crystal & space group & theory & r²SCAN orientation-averaged coefficient of linear thermal expansion at room temperature [×10⁻⁶ K⁻¹] \\
\hline
intermetallic Cu$_{3}$Li$_{2}$Zn & P6$_{3}$/mmc & ML-r2SCAN, quasi-harmonic to first order & 21.2 \\